Estimated by a model fitted to DFT

Calculations on Pd₂Si(0001) with a LaRh(001) overlayer with ML-estimated r2SCAN+rVV10 yield a work of separation per unit area of 2.8 J/m^2.
With ML-estimated r2SCAN+rVV10, we obtain for Fdd2 Y3Ge5(011) on Pnma Cr3C2(001) a work of separation per unit area of 3.1 J/m^2.
With ML-estimated r2SCAN+rVV10, we obtain for I4/mmm Pt2Si(101) on Fm-3m CaO(100) (remark: this method failed a lab check: work of separation) a work of separation per unit area of 1.1 J/m^2.
With ML-estimated r2SCAN+rVV10, we obtain for body-centered cubic W(100) with a Sr₂Ru₃O₁₀(100) overlayer a work of separation per unit area of 3.9 J/m^2.
Calculations on Ti₃Ge(101) with a ZrPtGe(101) overlayer with ML-estimated r2SCAN+rVV10 yield a work of separation per unit area of 3.8 J/m^2.
Calculations on CuGaSe₂(103) with a TaN(101̄0) [P6̄m2] overlayer with ML-estimated r2SCAN+rVV10 (remark: this method failed a lab check: work of separation) yield a work of separation per unit area of 0.6 J/m^2.
With ML-estimated r2SCAN+rVV10, we obtain for Os(0001) on Sn-ended CaSnO3(010) (orthorhombic perovskite structure) (remark: this method failed a lab check: a work of adhesion's change between two substrates) an interface separation energy of 2.2 J/m^2.
With ML-estimated r2SCAN+rVV10, we obtain for CuBS₂(103) with an YGa₂(101̄1) overlayer (remark: this method failed a lab check: work of separation) a work of separation per unit area of 1.2 J/m^2.
Calculations on CdCN₂(011̄2) with a Sm(0001) overlayer with ML-estimated r2SCAN+rVV10 (remark: this method failed a lab check: work of separation) yield a work of separation per unit area of 1.8 J/m^2.
With ML-estimated r2SCAN+rVV10, we obtain for Pnma LaInO3(001) on R-3m Ba3V2O8(01-12) a work of separation per unit area of 1.2 J/m^2.
With ML-estimated r2SCAN+rVV10, we obtain for Ca₃BiN(110) with a Ti₂Se(100) overlayer (remark: this method failed a lab check: work of separation) a work of separation per unit area of 1.1 J/m^2.
Calculations on t-ZrO₂(100) with a Ni₂B(110) overlayer with ML-estimated r2SCAN+rVV10 (remark: this method failed a lab check: work of separation) yield a work of separation per unit area of 2 J/m^2.
With ML-estimated r2SCAN+rVV10, we obtain for P-421c Pd4Se(110) on Fd-3m YPt2(100) a work of separation per unit area of 4.2 J/m^2.
Calculations on NiGe(001) with a Ti₂GaC(0001) overlayer with ML-estimated r2SCAN+rVV10 yield a work of separation per unit area of 3.9 J/m^2.
With ML-estimated r2SCAN+rVV10, we obtain for KLaS₂(101̄1) with a VTc(110) overlayer (remark: this method failed a lab check: work of separation) a work of separation per unit area of 1.5 J/m^2.
Calculations on Pnnm CaBr2(010) on Fm-3m K2O(110) with ML-estimated r2SCAN+rVV10 yield a work of separation per unit area of 0.9 J/m^2.
Calculations on SnSb₂Te₄(0001) with an Ag₃PS₄(010) overlayer with ML-estimated r2SCAN+rVV10 yield a work of separation per unit area of 0.3 J/m^2.
With ML-estimated r2SCAN+rVV10, we obtain for PtGeSe(010) with a TbAs(100) overlayer (remark: this method failed a lab check: work of separation) a work of separation per unit area of 1.1 J/m^2.
Calculations on LaGa₂(101̄1) with a NiSb(101̄1) overlayer with ML-estimated r2SCAN+rVV10 yield a work of separation per unit area of 2.2 J/m^2.
With ML-estimated r2SCAN+rVV10, we obtain for LiO(0001) with a Co₂MnSi(110) overlayer (remark: this method failed a lab check: work of separation) a work of separation per unit area of 2.2 J/m^2.
With ML-estimated r2SCAN+rVV10, we obtain for Pm-3m NbIr3(100) on P-6m2 LiPd(0001) a work of separation per unit area of 4.1 J/m^2.
Calculations on Mo₂C(111) with a PdCoO₂(011̄5) overlayer with ML-estimated r2SCAN+rVV10 yield a work of separation per unit area of 4 J/m^2.
With ML-estimated r2SCAN+rVV10, we obtain for TiN(001) on Si-ended RuSi(111) (caesium chloride structure) (remark: this method has passed no lab check, and failed one on pairs that react) an interface separation energy of 1.8 J/m^2.
With ML-estimated r2SCAN+rVV10, we obtain for Fm-3m PbS(100) on Pm-3m PbTiO3(100) a work of separation per unit area of 0.7 J/m^2.
With ML-estimated r2SCAN+rVV10, we obtain for Ca₃BiN(100) with a SiC₂N₄(100) overlayer a work of separation per unit area of 1 J/m^2.
With ML-estimated r2SCAN+rVV10, we obtain for K₂SnCl₆(110) with a BeSe(110) overlayer a work of separation per unit area of 0.3 J/m^2.
With ML-estimated r2SCAN+rVV10, we obtain for CuTe(001) with a Hf₂Si(101) overlayer a work of separation per unit area of 1.5 J/m^2.
With ML-estimated r2SCAN+rVV10, we obtain for TaAs₂(201̄) with a Hf₅Ge₃(0001) overlayer a work of separation per unit area of 2.8 J/m^2.
With ML-estimated r2SCAN+rVV10, we obtain for rock-salt NbN(100) with a Pt₂Ge(101̄0) overlayer a work of separation per unit area of 2.4 J/m^2.
With ML-estimated r2SCAN+rVV10, we obtain for Pb(111) in contact with KTaO₃(110) (remark: this method failed a lab check: a work of adhesion's change between two substrates) an interface separation energy of 0.4 J/m^2.
Calculations on PbS(100) with a Ba₃TiS₅(001) overlayer with ML-estimated r2SCAN+rVV10 yield a work of separation per unit area of 0.6 J/m^2.
With ML-estimated r2SCAN+rVV10, we obtain for Pbcn W2C(101) on P4/mmm NbIr(110) a work of separation per unit area of 5.2 J/m^2.